Output of a DFT surrogate (not simulated directly)

compound & space group & theory & zero-frequency electronic birefringence Δn(0) \\
\hline
Rb$_{2}$Hf$_{3}$In$_{3}$Cu$_{3}$Te$_{8}$Se$_{3}$ & Cmcm, orthorhombic & ML-r2SCAN shifted to the HSE06 gap & 0.34 \\